Formula, Symmetry, Case, Method, Result
NbS2Cl2, "P-1, no. 2", at 300 K, ML-r2SCAN+rVV10, median relaxation time τ of the heat carriers 16.9 ps
Ta5Co4P4, I4/m, -, ML-r²SCAN, crystallographic density D_x 12.5 g/cm3